Approximate values: calculated results with some random noise added.

When a PbO/PbI₂ van der Waals heterostructure (remark: this method failed a lab check: barrier for holes) is treated with approximate r²SCAN+rVV10 with HSE06 band edges, the valence band lineup (PbI₂ measured from PbO) is about -1.20 eV.
The p-type Schottky barrier height for P63/mmc Zr(0001) on I-42d CdSnAs2(110) (remark: this method failed a lab check: a barrier's change between two metals on one substrate), according to approximate r²SCAN+rVV10 with HSE06 band edges, is 0.7 eV.
We consider Cu₃Se₂ on 3C-SiC(110) (remark: this method failed its lab check), for which the approximate r²SCAN with HSE06 band edges n-type Schottky barrier height is 0.4 eV.
If approximate DFT (r2SCAN) is used for substitutional Sn on Ge or Si sites at the Ge/Si₀.₂₅Ge₀.₇₅(001) interface (1.59×10¹⁴ cm⁻²) (remark: the alloy is an ordered stand-in), the resulting relative energy (Si-site substitution in the 6th Si₀.₂₅Ge₀.₇₅ atomic layer vs. main interfacial site) is -0.04 eV.
The predicted E_seg relative to the bulk for Sn for Si in plane 4 (site 1, with 4 Si as neighbours) at a contact of amorphous Zr0.50Si0.50 on Si, sample 2, using approximate r²SCAN (VASP, relaxed, force limit: 0.01, spin orbit: False), is about -0.26 eV.
For the junction between Ge and SiGe (Ge fraction 0.03125), pseudomorphic on Si₀.₄₃₇₅Ge₀.₅₆₂₅(001), the valence band lineup (Ge measured from Si₀.₉₆₈₇₅Ge₀.₀₃₁₂₅) at the approximate HSE06 with spin–orbit coupling level of theory is 0.67 eV.
As for Al in place of Ga or In at the interface of In0.25Ga0.75As on GaAs(001) (1.56×10¹⁴ per cm²), the dopant energy at the interface relative to that in bulk GaAs with approximate hybrid DFT (HSE06) comes out at about -0.03 eV.
The value we adopt for the approximate HSE06 with spin–orbit coupling conduction band lineup (Zn₀.₆₂₅Cd₀.₃₇₅Se measured from AlP₀.₅Sb₀.₅) of AlP0.5Sb0.5/Zn0.625Cd0.375Se on AlP0.5Sb0.5(110) (remark: this method failed a lab check: barrier for electrons) is about -0.4 eV.
Checked the approximate r²SCAN with HSE06 band edges n-type Schottky barrier height for Ca₅Sb₃ on CdS(101̄0) (remark: this method failed its lab check) and got -0.23 eV.
